Calculated results with some random noise added

GaAs, sulfur-on-arsenic substitution complexed with an arsenic antisite on the gallium site
functional: approximate HSE
binding energy (positive if they attract) (between neutral defects): 1.38 eV

beta-Si3N4, silicon antisite on the nitrogen site complexed with an oxygen-on-nitrogen substitution
functional: approximate HSE
remark: the host may rearrange around O_N(0)
binding energy (positive if they attract) (O_N(0) + Si_N(-1) → O_N–Si_N(-1)): 1.07 eV

beta-Ga2O3, carbon-on-oxygen substitution complexed with an aluminum-on-gallium substitution
functional: approximate HSE
remark: Al_Ga–C_O(+2) has rearranged away from the named sites; the host may rearrange around Al_Ga–C_O(+2); the host may rearrange around C_O(+2)
binding energy (positive if they attract) (Al_Ga(0) + C_O(+2) → Al_Ga–C_O(+2)): 0.01 eV

HfO2 in Pca21, Ta on Hf's site next to interstitial H
functional: approximate HSE
remark: some electrons of Ta_Hf–H_i(-5) may be the host's own; some electrons of Ta_Hf(-4) may be the host's own
binding energy (positive if they attract) (Ta_Hf(-4) + H_i(-1) → Ta_Hf–H_i(-5)): 0.5 eV

diamond (C), sulfur on a lattice site complexed with sulfur on a lattice site
functional: approximate HSE
binding energy (positive if they attract) (S_C(-1) + S_C(0) → S_C–S_C(-1)): 2.19 eV

GaP, tellurium-on-phosphorus substitution complexed with a tellurium-on-phosphorus substitution
functional: approximate HSE
remark: the host may rearrange around Te_P–Te_P(0)
binding energy (positive if they attract) (Fermi level at the conduction band's bottom): 0.29 eV

zircon-type ZrSiO4, fluorine-on-oxygen substitution complexed with an aluminum-on-silicon substitution
functional: approximate HSE
binding energy (positive if they attract) (Al_Si(0) + F_O(+1) → Al_Si–F_O(+1)): 0.64 eV

rutile SnO2 in #136, hydrogen interstitial complexed with a hydrogen interstitial
functional: approximate HSE
binding energy (positive if they attract) (H_i(+1) + H_i(+1) → H_i–H_i(+2)): -0.54 eV

GaN, sulfur-on-nitrogen substitution complexed with a carbon-on-gallium substitution
functional: approximate HSE
binding energy (positive if they attract) (C_Ga(+1) + S_N(+1) → C_Ga–S_N(+2)): 0.65 eV

diamond cubic Si in Fd-3m, B on Si's site next to interstitial H
functional: approximate HSE
binding energy (positive if they attract) (between neutral defects): 2.13 eV

3C-SiC in F-43m, B on C's site next to B on Si's site
functional: approximate HSE
binding energy (positive if they attract) (B_C(-1) + B_Si(-1) → B_C–B_Si(-2)): -0.97 eV

InP, magnesium-on-indium substitution complexed with a cadmium-on-indium substitution
functional: approximate HSE
binding energy (positive if they attract) (Cd_In(-1) + Mg_In(-1) → Cd_In–Mg_In(-2)): -0.21 eV

wurtzite AlN in P63mc, Be on Al's site next to Sc on Al's site
functional: approximate HSE
binding energy (positive if they attract) (Be_Al(0) + Sc_Al(0) + h⁺ → Be_Al–Sc_Al(+1)): -0.26 eV

zinc-blende SiGe in F-43m, P on Ge's site next to a vacancy of Si, an ordered alloy
functional: approximate HSE
binding energy (positive if they attract) (between neutral defects): 1.11 eV

monoclinic ZrO2 in P21/c, interstitial F next to interstitial F
functional: approximate HSE
remark: F_i can rearrange into a lower defect
binding energy (positive if they attract) (F_i(-1) + F_i(-1) → F_i–F_i(-2)): -0.43 eV

corundum (Al2O3), chlorine-on-oxygen substitution complexed with a chlorine-on-oxygen substitution
functional: approximate HSE
remark: the host may rearrange around Cl_O(-1)
binding energy (positive if they attract) (Cl_O(-1) + Cl_O(+1) → Cl_O–Cl_O(0)): 1.8 eV

InGaZnO4 in #10, magnesium-on-zinc substitution complexed with a lithium-on-zinc substitution, an ordered alloy
functional: approximate HSE
binding energy (positive if they attract) (Li_Zn(0) + Mg_Zn(0) → Li_Zn–Mg_Zn(0)): 0.13 eV

molybdenite (MoS2) in #194, fluorine-on-sulfur substitution complexed with a fluorine-on-sulfur substitution
functional: approximate HSE
binding energy (positive if they attract) (between neutral defects): 0.11 eV

antiferrodistortive SrTiO3, fluorine-on-oxygen substitution complexed with an aluminum-on-titanium substitution
functional: approximate HSE
remark: sensitive to the host's soft mode; the perfect host can distort, which the reference lacks
binding energy (positive if they attract) (Al_Ti(-1) + F_O(+1) → Al_Ti–F_O(0)): -0.19 eV

2H-WSe2, tungsten–selenium divacancy
functional: approximate HSE
binding energy (positive if they attract) (v_Se(0) + v_W(0) → v_Se–v_W(0)): 2.25 eV

hexagonal La2O3, missing lanthanum atom complexed with an yttrium-on-lanthanum substitution
functional: approximate HSE
remark: a level of Y_La(-1) may be missing
binding energy (positive if they attract) (Fermi level at the conduction band's bottom): -0.18 eV

α-quartz SiO2, hydrogen interstitial complexed with a phosphorus-on-silicon substitution
functional: approximate HSE
remark: the host may rearrange around P_Si–H_i(-2)
binding energy (positive if they attract) (P_Si(-1) + H_i(-1) → P_Si–H_i(-2)): 0.2 eV

bixbyite Sc2O3, missing oxygen atom complexed with a nitrogen-on-oxygen substitution
functional: approximate HSE
binding energy (positive if they attract) (N_O(+2) + v_O(+2) → N_O–v_O(+4)): -0.8 eV

AlAs, missing arsenic atom complexed with an oxygen-on-arsenic substitution
functional: approximate HSE
remark: the host may rearrange around O_As–v_As(+2); O_As–v_As can rearrange into a lower defect
binding energy (positive if they attract) (O_As(+1) + v_As(+1) → O_As–v_As(+2)): 0.66 eV